Calculated results with some random noise added

## α-GaN, empty Ga lattice site as a nearest neighbour of Zn at a site normally held by Ga
approximate HSE06 results
remark: Zn_Ga–v_Ga(-4) may not be converged; Zn_Ga–v_Ga can rearrange into a lower defect
transition level above valence band (-3/-4): 2.83 eV

## baddeleyite-type HfO2, 1NN complex of the F interstitial with Y on the Hf sublattice
approximate HSE06 results
remark: Y_Hf–F_i(+1) can rearrange into a lower defect; Y_Hf–F_i(+1) is lower with its parts further apart; the host may rearrange around Y_Hf–F_i(+1); a lower state of Y_Hf–F_i(+1) may be missing; Y_Hf–F_i can rearrange into a lower defect; F_i(+1) can rearrange into a lower defect; F_i can rearrange into a lower defect
energy gain upon Y_Hf(0) + F_i(+1) → Y_Hf–F_i(+1): 0.9 eV

## zinc-blende GaAs, Cu occupying one Ga site next to In on the Ga sublattice
approximate HSE06 results
E(-1/-2) − E_VBM: 0.58 eV

## anatase (TiO2), niobium replacing a titanium atom paired with yttrium replacing a titanium atom
approximate HSE06 results
binding energy in the neutral charge state: 2.95 eV

## wurtzite ZnO (space group P63mc), vacant Zn site adjacent to S substituting for O
approximate HSE06 results
remark: S_O–v_Zn(+4) can rearrange into a lower defect; S_O–v_Zn(+4) may not be converged; S_O–v_Zn can rearrange into a lower defect; the host may rearrange around S_O(+2)
energy released by the reaction S_O(+2) + v_Zn(+1) + h⁺ → S_O–v_Zn(+4): 5.35 eV

## Si3N4 (space group P63/m), 0 state of the interstitial Ag atom, β-phase, unpaired electrons: 1
approximate r2SCAN results
migration barrier (along [0 0 1]): 0.32 eV

## monoclinic ZrO2, N_O substitution beside lanthanum in place of one zirconium atom
approximate HSE06 results
remark: the host may rearrange around La_Zr–N_O(+6); La_Zr–N_O(+6) may not be converged; the host may rearrange around La_Zr–N_O(+5); La_Zr–N_O(+5) may not be converged
thermodynamic charge transition level (+6/+5) from the valence band: 0.78 eV

## MoS2 (space group P63/mmc), 0 state of interstitially diffusing Hf, bulk 2H
approximate r2SCAN results
remark: In r2SCAN a form with the displaced host atom further from the guest, or the host further rearranged, lies up to 0.3 eV below the lowest compact form; If the spin changes on the way, to 2 unpaired electrons, the barrier in r2SCAN could be as low as 1.14 eV
activation energy for migration (within the (0 0 1) plane): 1.39 eV

## α-Al2O3, Zn-on-Al substitution with the Al monovacancy as its nearest neighbour
approximate HSE06 results
remark: Zn_Al–v_Al(0) can rearrange into a lower defect; Zn_Al–v_Al can rearrange into a lower defect
position of the 0/-1 level above the VBM: 1.81 eV

## zinc-blende CdTe, nearest-neighbor pair of a vacant Cd site and Na substituting for Cd
approximate HSE06 results
binding energy (positive if they attract) (Na_Cd(-1) + v_Cd(0) → Na_Cd–v_Cd(-1)): -0.06 eV

## 4H-SiC, As on the Si site paired with substitutional F on the C sublattice
approximate HSE06 results
energy of the +1/0 transition above the valence band top: 2.34 eV

## bixbyite In2O3, V_O vacancy beside a F atom occupying an O site
approximate HSE06 results
binding energy (positive if they attract) (F_O(+1) + v_O(+1) + e⁻ → F_O–v_O(+1)): 0.04 eV

## HfZrO4 (space group Pc), 1NN complex of the Zr monovacancy with F at a site normally held by O, an ordered alloy
approximate HSE06 results
remark: F_O–v_Zr(+1) can rearrange into a lower defect; the host may rearrange around F_O–v_Zr(+1); F_O–v_Zr can rearrange into a lower defect; v_Zr(0) can rearrange into a lower defect; the host may rearrange around v_Zr(0); v_Zr can rearrange into a lower defect
complex binding energy for total charge +1: 0.45 eV

## rock-salt MgO, vacancy on the Mg sublattice with Ti on the Mg sublattice as its nearest neighbour
approximate HSE06 results
binding energy (attraction positive) for Ti_Mg(+2) + v_Mg(-1) → Ti_Mg–v_Mg(+1): 1.42 eV

## ZrSiO4 (space group I41/amd), first-neighbour pair formed by an interstitial H atom and substitutional Al on the Si site
approximate HSE06 results
0/-2 level relative to the VBM: 4.78 eV

## SnO2, interstitial N atom in charge state +1, rutile, unpaired electrons: 2
approximate r2SCAN results
remark: If the spin changes on the way, to 0 unpaired electrons, the barrier in r2SCAN could be as low as 1.06 eV; If the spin changes on the way, to 0 unpaired electrons, the barrier in HSE06 could be as low as 1.03 eV
rate-limiting migration barrier (along [1 -1 0]): 1.61 eV